These notes report only estimates from a machine-learned model of what the named methods would give, not calculations or measurements. Some random noise has been added.

Evaluating the bulk-to-interface transfer energy (dopant energy at the best interface site minus that in the semiconductor) for interstitial Sc where Ni2Ge meets Si(110) (remark: an idealized interface) with surrogate r2SCAN gives about -2.5 eV.
Going by surrogate r2SCAN, the interface segregation energy (referenced to the dopant inside the semiconductor, negative if the best interface site attracts it) for the amorphous Al0.7Ca0.3O1.35/SiGe3(001) interface with an interstitial Au atom (remark: an idealized interface; a learned potential made the glass) should be -2.01 eV.
This section concerns an extra Pt atom between lattice sites in the interfacial region of NiSb/Si(001) (remark: an idealized interface), whose segregation energy (best interface site versus semiconductor bulk, negative values favour pile-up) in surrogate r2SCAN is -2.27 eV.
The surrogate r2SCAN result for the segregation energy (energy change on moving the dopant from inside the semiconductor to its most stable interface site) of an extra Mn atom between lattice sites at the interface that Ge(110) forms with V3Pd (remark: an idealized interface) is about -2.44 eV.
Within surrogate r2SCAN, the segregation energy for interstitial Pd at the interface of SiGe(001) with an overlayer of amorphous Ti0.6Zn0.4O1.6 (remark: an idealized interface; a learned potential made the glass) comes to -0.60 eV.
In this work, the energy of segregation (dopant at the optimal interface site minus dopant in the semiconductor) for As on a host lattice site at the interface of Y on Ge(001) (remark: an idealized interface) at the surrogate r2SCAN level is -1.8 eV.
For the best-site segregation energy of one As atom in place of a host Si atom at the Si(001) face beneath a layer of Pb (remark: an idealized interface), surrogate r2SCAN yields about -0.95 eV.
Q: What is the surrogate r2SCAN minimum segregation energy (interface minus semiconductor interior, at the most favourable site) for an extra Ru atom between lattice sites at the boundary between Si(110) and a film of YPt2 (relaxed from COD 2310882) (remark: an idealized interface)? A: -1.9 eV.
We report the surrogate r2SCAN segregation energy for the Sc interstitial at the interface of SiGe(110) with an overlayer of NiSi2 (fluorite type) (remark: an idealized interface) as -2.4 eV.
For substitutional C at the Si(001) face beneath a layer of YRh2 (remark: an idealized interface), the surrogate r2SCAN segregation energy per dopant atom is -1.3 eV.
Next is one F atom in an interstitial position sitting between the Gd5Si3 (relaxed from COD 1533596) film and the Ge(111) surface (remark: an idealized interface), where surrogate r2SCAN puts the segregation energy (energy change on moving the dopant from inside the semiconductor to its most stable interface site) at -3.4 eV.
Here the bulk-to-interface segregation energy for an extra Al atom between lattice sites at the junction of Sb and Si(110) (remark: an idealized interface) is given by surrogate r2SCAN as about -2.2 eV.
When a single Sc interstitial at the plane of contact between YIn3 and Si(110) (remark: an idealized interface) is treated with surrogate r2SCAN, the dopant segregation energy (positive if the dopant prefers the semiconductor interior to every interface site) is -2.06 eV.
We report the surrogate r2SCAN bulk-to-interface transfer energy (dopant energy at the best interface site minus that in the semiconductor) for N at an interstitial site at an interface site in the Na/SiGe(001) stack (remark: an idealized interface) as -1.4 eV.
For substitutional Te at the junction of NbGe2 (CrSi2 type) and Si(110) (remark: an idealized interface), the segregation energy (best interface site versus semiconductor bulk, negative values favour pile-up) expected from surrogate r2SCAN is -2.3 eV.
The surrogate r2SCAN data give the energy of segregation (dopant at the optimal interface site minus dopant in the semiconductor) for the ZrGe2 (C49)/SiGe(110) interface with S substituting for Si (remark: an idealized interface) as -2.5 eV.
Surrogate r2SCAN puts the best-site segregation energy for substitutional Be placed at the TiGa3 (relaxed from COD 1533859)-on-Si(001) interface (remark: an idealized interface) at about -2.3 eV.
